Surrogate-model predictions for known or invented materials (not simulated directly):

crystal & symmetry & system & theory & remark & result \\
\hline
CsCaAl$_4$S$_3$F$_9$ & P2$_1$2$_1$2$_1$, #19 & - & ML-r2SCAN & - & effective mass of a hole (m*$_h$) 6.0 m_0 \\
AgScO2 & P2/c & Ag vacancy, in the growth that favours it most & ML-r²SCAN with HSE06 band edges & further charges may be stable & ΔH$_f$ (E$_F$ = E$_{VBM}$ + E$_g$/2) 0.39 eV \\
amorphous titanium scandium oxynitride (Sc/(Ti+Sc) = 0.35, N/(N+O) = 0.5) & - & - & ML-r2SCAN & a learned potential made the glass & dielectric constant κ (static) 32.2 \\
Y$_2$ScInN & P4/mmm, #123 & - & ML-HSE06 & - & predicted band gap E$_g$ 0.00 eV \\
YSc$_2$Ag$_7$Pt & P4/mmm, #123 & - & ML-r2SCAN & - & heat of formation -0.34 eV atom⁻¹ \\
a-Si$_{0.07}$As$_{0.12}$Te$_{0.81}$ & - & - & an ML model of a learned potential & - & ρ 5.42 g/cm³ \\
I4/mmm In(101) on Pnma CaTiO3(100) & - & - & ML-r²SCAN+rVV10 with HSE06 band edges & this method failed a lab check & Schottky barrier to the conduction band 0.23 eV \\
Bi(0001) on Mo2B(101) (CuAl2 structure) & - & - & ML-r²SCAN+rVV10 & this method failed a lab check & work of separation W$_{sep}$ 2.02 J m⁻² \\
Ta$_7$B$_8$S$_8$ & P3m1, #156 & - & ML-r²SCAN+rVV10 & - & modulus of rigidity 50 GPa \\
Y3B3RuO11 & Pca21 & (010) surface, from the bulk band edges & ML-r2SCAN & - & ionization potential (IP) 5.58 eV \\
BaGa$_2$As$_2$O$_7$(0001) & R32, #155 & - & ML-r2SCAN & - & γ$_{surf}$ 0.67 J m⁻² \\
amorphous SiO2/HfO2 with an oxide layer of 75% Li and 25% Tb & - & - & ML-r2SCAN & a learned potential made the glass; this method failed a lab check; the HfO2 is largely crystalline & V$_{th}$ shift -0.766 V \\